A fitted model's guesses (not calculations)

Calculations on SrCaZn$_{2}$O$_{4}$ (P2$_{1}$/m) with ML-DFT-r2SCAN yield a bulk modulus B$_{0}$ of 107 GPa.
Calculations on Lu$_{4}$Zn$_{2}$Ni$_{3}$Pd$_{2}$N$_{3}$ (P6/mmm) with ML-DFT-r2SCAN yield a predicted band gap of 0.00 eV.
With ML-DFT-r2SCAN, we obtain for amorphous Sr53Si30Se17 oxide (remark: a learned potential made the glass) a formation energy per atom of -2.95 eV/atom.
With ML-GW (G₀W₀@r2SCAN), we obtain for Cs4Na2Li3Fe3F18 (P21) a predicted band gap of 6.30 eV.
Calculations on NbCoRuRh (Cccm) with ML-DFT-r2SCAN yield a predicted band gap of 0.00 eV.
With ML-r2SCAN+rVV10, we obtain for amorphous Zn88In6Sn6 oxide (remark: a learned potential made the glass) a formation energy per atom of -1.57 eV/atom.
Calculations on the (011) surface of TlCoBr3 (Pnma) with ML-r2SCAN+rVV10 yield an IP of 6.03 eV.
With ML-DFT-r2SCAN, we obtain for HfAl$_{4}$C$_{4}$ (P$\bar{3}$m1) a bulk resistivity at room temperature of 81 micro-ohm cm.
Calculations on the Sr$_{6}$Y$_{2}$O$_{9}$(11$\bar{2}$2) surface (P$\bar{3}$m1) (from the bulk band edges) with ML-DFT-HSE06 yield an IP of 4.56 eV.
Calculations on the Ho$_{2}$OBr$_{4}$(100) surface (P$\bar{1}$) with ML-r2SCAN+rVV10 yield a surface formation energy of 0.15 J/m2.
With ML-r2SCAN+rVV10, we obtain for amorphous Zr33Ta28Hf23Ti16 oxide (remark: a learned potential made the glass) a Young's modulus of 122 GPa.
With ML-DFT-HSE06, we obtain for BBi3O6 (P1) a ΔE$_{f}$ of -1.44 eV/atom.
Calculations on the (111) surface of CaAl4O6 (Cmcm) with ML-RPBE yield a F adsorption energy (RPBE) of -2.22 eV.
With ML-DFT-HSE06, we obtain for Cs3LaBr6 (C2/c) a predicted band gap of 5.52 eV.
Calculations on ZrTc4MoAs2 (Fm-3m) with ML-DFT-r2SCAN yield a bulk modulus B$_{0}$ of 243 GPa.
With ML-r2SCAN on a learned potential's paths, we obtain for Va$_\text{Zr}$ migration in LiZrAlC$_{2}$ (P2/m) (path: the easiest) a migration energy barrier of 2.74 eV.